ML estimates for known or invented materials:

Compound & Symmetry & Case & Theory & E$_f$ (close antisite pair) [eV] \\
\hline
In2GaN3 & Cmc21 & Ga and In on each other's sites, charge: 0 & ML-DFT-r2SCAN & 0.16 \\
Hf4MgP & P4/mcc & Mg and Hf on each other's sites, charge: 0 & ML-DFT-r2SCAN & 1.21 \\
tetragonal FeNi$_2$Cu & No. 139 & single Ni ↔ Cu site swap, charge: 0 & ML-DFT-r2SCAN & 0.13 \\
rhombohedral ZrWC$_2$ & No. 166 & single W ↔ Zr site swap, charge: 0 & ML-DFT-r2SCAN & 1.12 \\
tetragonal Zr$_3$NbCu$_2$ & No. 123 & single Nb ↔ Zr site swap, charge: 0 & ML-DFT-r2SCAN & 0.25 \\
monoclinic In$_2$S$_5$ & No. 9 & single In ↔ S site swap, charge: 0 & ML-r2SCAN+rVV10 & 2.30 \\
Zn3MoN4 & Pmn21 & Mo and Zn on each other's sites, charge: 0 & ML-DFT-r2SCAN & 4.29 \\
Cd2TiO4 & P4322 & Ti and Cd on each other's sites, charge: 0 & ML-DFT-r2SCAN & 0.67 \\
cubic Pr$_3$NbN$_4$ & No. 221 & single Pr ↔ Nb site swap, charge: 0 & ML-DFT-r2SCAN & -0.23 \\
monoclinic La$_2$Ag$_2$O$_5$ & No. 12 & single Ag ↔ La site swap, charge: 0 & ML-DFT-r2SCAN & 1.05 \\
Fe3Ir4Al8 & Pm-3m & Al and Ir on each other's sites, charge: 0 & ML-DFT-r2SCAN & 1.54 \\
hexagonal Ta$_2$CP & No. 194 & single C ↔ P site swap, charge: 0 & ML-DFT-r2SCAN & 3.53 \\
CuPd2 & Pnma & Cu and Pd on each other's sites, charge: 0 & ML-DFT-r2SCAN & 0.13 \\
orthorhombic Na$_{12}$ZnHg$_2$Sb$_6$ & No. 31 & single Sb ↔ Hg site swap, charge: 0 & ML-r2SCAN+rVV10 & 1.55 \\
rhombohedral Ba$_8$Rh$_3$Pt & No. 166 & single Pt ↔ Rh site swap, charge: 0 & ML-DFT-r2SCAN & -0.08 \\
rhombohedral Sb$_4$As$_2$Te$_3$ & No. 166 & single Sb ↔ Te site swap, charge: 0 & ML-DFT-r2SCAN & 0.35 \\
PdZn3 & I4/mmm & Zn and Pd on each other's sites, charge: 0 & ML-DFT-r2SCAN & 0.49 \\
tetragonal Cu$_2$RhSn & No. 123 & single Cu ↔ Rh site swap, charge: 0 & ML-DFT-r2SCAN & 0.18 \\
Ca6Sc7O16 & I-43d & Sc and Ca on each other's sites, charge: 0 & ML-DFT-r2SCAN & 0.73 \\
orthorhombic BaTe & No. 62 & single Ba ↔ Te site swap, charge: 0 & ML-r2SCAN+rVV10 & 7.79 \\
cubic ZrPt$_4$In & No. 216 & single In ↔ Zr site swap, charge: 0 & ML-DFT-r2SCAN & 0.62 \\
orthorhombic Na$_2$Li$_2$U$_4$Ta$_3$Ni$_2$S$_{16}$ & No. 36 & single Ni ↔ S site swap, charge: 0 & ML-DFT-r2SCAN & 2.98 \\
rhombohedral MgNiO$_2$ & No. 166 & single Mg ↔ Ni site swap, charge: 0 & ML-DFT-r2SCAN & 0.34 \\
monoclinic Sr$_2$CaNbO$_6$ & No. 12 & single Sr ↔ Nb site swap, charge: 0 & ML-DFT-r2SCAN & 2.39 \\
HgZnTe2 & C2/c & Hg and Zn on each other's sites, charge: 0 & ML-r2SCAN+rVV10 & 0.46 \\
triclinic LiPdF$_6$ & No. 2 & single Li ↔ Pd site swap, charge: 0 & ML-DFT-r2SCAN & 2.60 \\
monoclinic Y$_6$V$_9$Si$_2$Ni$_8$O$_{36}$ & No. 12 & single V ↔ Y site swap, charge: 0 & ML-r2SCAN+U & 2.20 \\
cubic ThPb$_3$ & No. 221 & single Pb ↔ Th site swap, charge: 0 & ML-DFT-r2SCAN & 1.85 \\
tetragonal Au$_2$CuAl & No. 123 & single Cu ↔ Au site swap, charge: 0 & ML-DFT-r2SCAN & 0.12 \\
hexagonal PtSn & No. 194 & single Pt ↔ Sn site swap, charge: 0 & ML-DFT-r2SCAN & 3.04 \\
hexagonal VAs & No. 187 & single As ↔ V site swap, charge: 0 & ML-DFT-r2SCAN & 6.29 \\
aluminate sodalite Cd$_4$Al$_6$O$_{12}$S & - & single Al ↔ Cd site swap, charge: 0 & ML-DFT-r2SCAN & 2.52 \\